Machine-learning estimates, not calculations

monoclinic HfO2 in P21/c, monoclinic, K_i–Be_i | ML-predicted HSE06 | binding energy of the complex for (Be_i-K_i)′ from Be_i′′ + K_i^• (energy cost of separating the pair): 1.05 eV